Calculated results with some random noise added

approximate HSE06 predicts that Ti on Hf's site next to a vacancy of Hf in HfO2 (Pca21) (remark: Ti_Hf–v_Hf(-4) may not be converged; Ti_Hf–v_Hf can rearrange into a lower defect; v_Hf(-4) may not be converged; v_Hf can rearrange into a lower defect) has a pairing energy (Ti_Hf× + v_Hf′′′′ -> (Ti_Hf–v_Hf)′′′′, positive means attraction) of 0.78 eV.